# Estimates from a network trained on simulations for possibly hypothetical materials (not first-principles results)

| compound | space group | case | method | remark | result |
|---|---|---|---|---|---|
| non-crystalline Se0.91Sn0.09 | - | - | ML-r2SCAN with HSE06's shift | a learned potential made the glass; this method failed a lab check | estimated Tauc bandgap E_g 1.36 eV |
| amorphous Ca76Al24 oxide | - | - | ML-r2SCAN+rVV10 | a learned potential made the glass | elastic modulus (E) 79 GPa |
| Hg3Te2S | Cc | point defect S_Te, in the growth limit that most favours this defect | ML-r2SCAN+rVV10 with HSE06 band edges | further charges may be stable | formation energy (E_F = E_g/2) 0.08 eV |
| CaIr2O8 | P1 | - | ML-r2SCAN+rVV10 | without LO-TO splitting | ω_max(Γ) 919 cm⁻¹ |
| amorphous Si13As7Se80 | - | - | ML-HSE06 hybrid DFT | a learned potential made the glass | estimated band gap excluding tail states 2.41 eV |
| La2TiIr3 | P63/mmc | - | ML-r2SCAN meta-GGA | - | ω_p 3.40 eV |
| CsNbO3 | P21/c | - | ML-HSE06 hybrid DFT | - | estimated band gap 5.25 eV |
| La13In27CoCu2Ag6 | Cm | - | ML-r2SCAN meta-GGA | - | B_0 61 GPa |
| CrP2 on Si(001), with segregated Sn | - | - | ML-r2SCAN with HSE06 band edges | this method failed a lab check | electron barrier height 0.52 eV |
| ZnO(0001) covered by Pd2B | - | - | ML-r2SCAN with HSE06 band edges | this method failed a lab check | electron barrier height -0.05 eV |
| non-crystalline Ge0.46Se0.29In0.25 | - | - | ML-r2SCAN+rVV10 | a learned potential made the glass | density 5.51 g/cm³ |
| Hf2In3Ga5Cu10Se5S15 | P21/m | - | ML-HSE06 hybrid DFT | - | high-frequency dielectric constant 7.36 |
| Al3O3(PO4) | R3m | - | ML-r2SCAN meta-GGA | - | E_form -3.05 eV atom⁻¹ |
| ZrIrGe | Pnma | - | ML-r2SCAN meta-GGA | - | estimated band gap 0.00 eV |
| CaZrGeO5 | P-1 | point defect P_O | ML-DD-RSH-CAM | further charges may be stable | (−1/0) level relative to the valence band maximum 4.68 eV |
| TaW8Pt | P4/nmm | - | ML-r2SCAN meta-GGA | - | B_0 304 GPa |
| SrTiN2 | P4/nmm | point defect C_N | ML-HSE06 hybrid DFT | further charges may be stable | (0/+1) level relative to the valence band maximum 0.31 eV |
| AlxGa1−xSb (x = 0.6875)–AlSb heterointerface, coherently strained to (110)-oriented InP | - | - | ML-HSE06+SOC | this method failed a lab check | valence band discontinuity ΔE_v (positive if higher in Al0.6875Ga0.3125Sb) 0.16 eV |
| La3Lu2VO10 | P63 | - | ML-r2SCAN meta-GGA | - | ε(0) 18.7 |
| Rb3Ca9ScSb3As5 | Ibam | - | ML-r2SCAN+rVV10 | without LO-TO splitting | ω_max(Γ) 291 cm⁻¹ |
| ThCo5 | P6/mmm | - | ML-r2SCAN meta-GGA | - | modulus of rigidity 40.9 GPa |
| Hf3N4 | P2/c | (001) surface, from the bulk band edges | ML-HSE06 hybrid DFT | - | ionization potential (IP) 5.95 eV |
| diamond(110) covered by V2AlC | - | - | ML-r2SCAN meta-GGA | - | specific interfacial energy 2.45 J m⁻² |
| SrIn2Te2Se2 | Cccm | 300 K | ML-r2SCAN+rVV10 | - | κ_lat without phonon-isotope scattering 1.17 W m-1 K-1 |